Crystal; Functional; Remark; Result
interface of zinc oxide with InAlN (In content 18.75%), coherently strained to (0001)-oriented GaN; ML-HSE06+SOC; this method failed a lab check; CBO (In0.1875Al0.8125N − ZnO) 0.71 eV
interface of In0.3125Ga0.6875As0.75P0.25 with aluminum arsenide, coherently strained to (001)-oriented GaSb; ML-HSE06+SOC; this method failed a lab check; CBO (AlAs − In0.3125Ga0.6875As0.75P0.25) 0.57 eV
interface of In0.1875Al0.0625Ga0.75N with AlGaN (Al content 25%), coherently strained to (0001)-oriented GaN; ML-HSE06+SOC; this method failed a lab check; CBO (Al0.25Ga0.75N − In0.1875Al0.0625Ga0.75N) 0.74 eV
interface of Si0.5Ge0.375Sn0.125 with SiGe (Ge content 68.75%), coherently strained to (110)-oriented GaAs; ML-HSE06+SOC; this method failed a lab check; CBO (Si0.3125Ge0.6875 − Si0.5Ge0.375Sn0.125) 0.11 eV
interface of InGaP (In content 12.5%) with In0.25Ga0.75As0.3125P0.6875, coherently strained to (001)-oriented GaP; ML-HSE06+SOC; this method failed a lab check; CBO (In0.25Ga0.75As0.3125P0.6875 − In0.125Ga0.875P) -0.07 eV
interface of ZnCdSe (Zn content 81.25%) with Al0.625Ga0.375As0.25Sb0.75, coherently strained to (110)-oriented InAs; ML-HSE06+SOC; this method failed a lab check; CBO (Al0.625Ga0.375As0.25Sb0.75 − Zn0.8125Cd0.1875Se) 0.98 eV
interface of In0.8125Al0.125Ga0.0625As with In0.1875Al0.8125As0.625Sb0.375, coherently strained to (001)-oriented In0.875Al0.125As; ML-HSE06+SOC; this method failed a lab check; CBO (In0.1875Al0.8125As0.625Sb0.375 − In0.8125Al0.125Ga0.0625As) 0.98 eV
interface of AlAsSb (Sb content 56.25%) with InAsP (P content 31.25%), coherently strained to (001)-oriented InP; ML-HSE06+SOC; this method failed a lab check; CBO (InAs0.6875P0.3125 − AlAs0.4375Sb0.5625) -0.93 eV
AlAs0.0625P0.9375/Al0.4375Ga0.5625As on In0.4375Al0.5625As(001); ML-HSE06+SOC; this method failed a lab check; CBO (Al0.4375Ga0.5625As − AlAs0.0625P0.9375) 0.46 eV
In0.3125Al0.6875As0.6875Sb0.3125/In0.875Al0.125As on InP(001); ML-HSE06+SOC; this method failed a lab check; CBO (In0.875Al0.125As − In0.3125Al0.6875As0.6875Sb0.3125) -0.88 eV
interface of germanium with Mg0.5Zn0.5S0.75Se0.25, coherently strained to (110)-oriented Ge; ML-HSE06+SOC; this method failed a lab check; CBO (Mg0.5Zn0.5S0.75Se0.25 − Ge) 0.22 eV
interface of In0.4375Ga0.5625As0.375Sb0.625 with Hg0.6875Mg0.3125Se0.8125Te0.1875, coherently strained to (001)-oriented InAs; ML-HSE06+SOC; this method failed a lab check; CBO (Hg0.6875Mg0.3125Se0.8125Te0.1875 − In0.4375Ga0.5625As0.375Sb0.625) -0.47 eV
interface of In0.625Ga0.375As0.875P0.125 with In0.1875Al0.8125As0.625P0.375, coherently strained to (110)-oriented InP; ML-HSE06+SOC; this method failed a lab check; CBO (In0.1875Al0.8125As0.625P0.375 − In0.625Ga0.375As0.875P0.125) 0.66 eV
interface of MgZnO (Mg content 37.5%) with AlGaN (Al content 25%), coherently strained to (0001)-oriented In0.0625Ga0.9375N; ML-HSE06+SOC; this method failed a lab check; CBO (Al0.25Ga0.75N − Mg0.375Zn0.625O) 0.09 eV
interface of HgMgTe (Hg content 31.25%) with Hg0.6875Zn0.0625Cd0.25Te, coherently strained to (001)-oriented MgTe; ML-HSE06+SOC; this method failed a lab check; CBO (Hg0.6875Zn0.0625Cd0.25Te − Hg0.3125Mg0.6875Te) -0.92 eV
interface of InGaAs (In content 56.25%) with In0.375Ga0.625As0.5Sb0.5, coherently strained to (001)-oriented InSb; ML-HSE06+SOC; this method failed a lab check; CBO (In0.375Ga0.625As0.5Sb0.5 − In0.5625Ga0.4375As) 0.32 eV
In0.3125Ga0.6875P/GaAs0.875Sb0.125 on InAs(001); ML-HSE06+SOC; this method failed a lab check; CBO (GaAs0.875Sb0.125 − In0.3125Ga0.6875P) -0.27 eV
interface of AlGaSb (Al content 68.75%) with zinc telluride, coherently strained to (001)-oriented In0.75Al0.25As; ML-HSE06+SOC; this method failed a lab check; CBO (ZnTe − Al0.6875Ga0.3125Sb) 0.22 eV
In0.5Al0.5As/In0.4375Al0.5625As on InP(001); ML-HSE06+SOC; this method failed a lab check; CBO (In0.4375Al0.5625As − In0.5Al0.5As) 0.08 eV
interface of germanium with InAlAs (In content 31.25%), coherently strained to (001)-oriented In0.5625Al0.4375P; ML-HSE06+SOC; this method failed a lab check; CBO (In0.3125Al0.6875As − Ge) 0.33 eV
interface of ZnSeTe (Te content 50%) with In0.125Al0.75Ga0.125As0.6875Sb0.3125, coherently strained to (001)-oriented GaAs; ML-HSE06+SOC; this method failed a lab check; CBO (In0.125Al0.75Ga0.125As0.6875Sb0.3125 − ZnSe0.5Te0.5) -0.20 eV
interface of AlGaP (Al content 12.5%) with Al0.625Ga0.375As0.25P0.75, coherently strained to (110)-oriented Al0.125Ga0.875P; ML-HSE06+SOC; this method failed a lab check; CBO (Al0.625Ga0.375As0.25P0.75 − Al0.125Ga0.875P) -0.36 eV
interface of indium arsenide with In0.75Al0.0625Ga0.1875As0.875Sb0.125, coherently strained to (110)-oriented InP0.8125Sb0.1875; ML-HSE06+SOC; this method failed a lab check; CBO (In0.75Al0.0625Ga0.1875As0.875Sb0.125 − InAs) 0.09 eV
GaSb/In0.625Ga0.375As0.6875Sb0.3125 on GaAs(110); ML-HSE06+SOC; this method failed a lab check; CBO (In0.625Ga0.375As0.6875Sb0.3125 − GaSb) -0.32 eV
interface of MgSSe (Se content 62.5%) with In0.4375Al0.3125Ga0.25As, coherently strained to (001)-oriented InP; ML-HSE06+SOC; this method failed a lab check; CBO (In0.4375Al0.3125Ga0.25As − MgS0.375Se0.625) -0.70 eV
In0.375Ga0.625As0.5P0.5/In0.625Al0.375As on GaAs(110); ML-HSE06+SOC; this method failed a lab check; CBO (In0.625Al0.375As − In0.375Ga0.625As0.5P0.5) -0.07 eV
interface of germanium with SiGe (Ge content 96.875%), coherently strained to (001)-oriented GaAs; ML-HSE06+SOC; this method failed a lab check; CBO (Si0.03125Ge0.96875 − Ge) 0.00 eV
In0.25Al0.75P/Al0.6875Ga0.3125As on GaAs(001); ML-HSE06+SOC; this method failed a lab check; CBO (Al0.6875Ga0.3125As − In0.25Al0.75P) 0.36 eV
interface of aluminum antimonide with In0.25Al0.75As0.5625Sb0.4375, coherently strained to (001)-oriented In0.3125Ga0.6875Sb; ML-HSE06+SOC; this method failed a lab check; CBO (In0.25Al0.75As0.5625Sb0.4375 − AlSb) -0.38 eV
interface of InGaAs (In content 43.75%) with In0.5625Al0.0625Ga0.375P, coherently strained to (001)-oriented GaAs; ML-HSE06+SOC; this method failed a lab check; CBO (In0.5625Al0.0625Ga0.375P − In0.4375Ga0.5625As) 0.49 eV
interface of InGaAs (In content 87.5%) with Al0.625Ga0.375As0.25Sb0.75, coherently strained to (110)-oriented AlAs0.4375Sb0.5625; ML-HSE06+SOC; this method failed a lab check; CBO (Al0.625Ga0.375As0.25Sb0.75 − In0.875Ga0.125As) 1.10 eV
In0.125Al0.875As0.3125Sb0.6875/Al0.1875Ga0.8125Sb on GaSb(110); ML-HSE06+SOC; this method failed a lab check; CBO (Al0.1875Ga0.8125Sb − In0.125Al0.875As0.3125Sb0.6875) -0.23 eV